# Predictions of a model fitted to DFT for real and hypothetical materials (not calculations)

Formula; Theory; Remark; Electron barrier height [eV]
amorphous Hf0.6P0.4O2.2 on Si3Ge; ML-r²SCAN with hybrid band edges; "a learned potential made the glass; this method failed a lab check"; 2.6